Estimates for ideal, clean interfaces

Fd-3m MgAl2O4(111) on R-3m AgScO2(0001) by ML-estimated r2SCAN+rVV10 => ideal work of separation (W$_{sep}$) 2.99 J/m²
orthorhombic Mo$_{2}$C(010)/cubic Laves phase ZrW$_{2}$(111) stack by ML-estimated r2SCAN+rVV10 => ideal work of separation (W$_{sep}$) 5.37 J/m²
Fm-3m Pd(111) on P6/mmm YCu5(0001) by ML-estimated r2SCAN+rVV10 => ideal work of separation (W$_{sep}$) 4.41 J/m²
tetragonal CuGaSe$_{2}$(110)/NaCl-type KH(110) stack by ML-estimated r2SCAN+rVV10 => ideal work of separation (W$_{sep}$) 1.2 J/m²
face-centered cubic Ag(110)/rhombohedral RbLuS$_{2}$(0001) stack by ML-estimated r2SCAN+rVV10 (remark: this method failed a lab check: work of separation) => ideal work of separation (W$_{sep}$) 0.28 J/m²
tetragonal Sr$_{3}$Ti$_{2}$O$_{7}$(001)/tetragonal ZnSnP$_{2}$(110) stack by ML-estimated r2SCAN+rVV10 => ideal work of separation (W$_{sep}$) 0.81 J/m²
cubic ZnS(111)A/rhombohedral Bi$_{2}$Te$_{3}$(0001) stack by ML-estimated r2SCAN+rVV10 => ideal work of separation (W$_{sep}$) 0.26 J/m²
Pm-3m VTc(100) on P4/mbm Mo3B2(110) by ML-estimated r2SCAN+rVV10 => ideal work of separation (W$_{sep}$) 6.38 J/m²
P4/nmm ZrSiSe(001) on Ia-3 In2O3(100) by ML-estimated r2SCAN+rVV10 (remark: this method failed a lab check: work of separation) => ideal work of separation (W$_{sep}$) 0.99 J/m²
P63/mmc ZrNi3(10-10) on I-42d ZnGeAs2(110) by ML-estimated r2SCAN+rVV10 (remark: this method failed a lab check: work of separation) => ideal work of separation (W$_{sep}$) 2.74 J/m²
Fm-3m ThN(100) on Fddd TiSi2(111) by ML-estimated r2SCAN+rVV10 => ideal work of separation (W$_{sep}$) 2.08 J/m²
orthorhombic PtSi(011)/anti-ThCr2Si2-type Gd$_{2}$BiO$_{2}$(101) stack by ML-estimated r2SCAN+rVV10 => ideal work of separation (W$_{sep}$) 1.53 J/m²
BaTiO₃ (110) [P4mm]/LiCoO₂ (101̄4) [R3̄m] junction by ML-estimated r2SCAN+rVV10 => ideal work of separation (W$_{sep}$) 1.19 J/m²
tetragonal Ba$_{2}$Nb$_{5}$O$_{9}$(001)/cubic NaBr(100) stack by ML-estimated r2SCAN+rVV10 (remark: this method failed a lab check: work of separation) => ideal work of separation (W$_{sep}$) 0.95 J/m²
orthorhombic Pb$_{3}$O$_{4}$(110)/rhombohedral KHoS$_{2}$(0001) stack by ML-estimated r2SCAN+rVV10 => ideal work of separation (W$_{sep}$) 0.47 J/m²
Rh(111) in contact with LaInO$_{3}$(010) (orthorhombic perovskite type) by ML-estimated r2SCAN+rVV10 (remark: this method failed a lab check: a work of adhesion's change between two substrates) => separation work 2.17 J/m²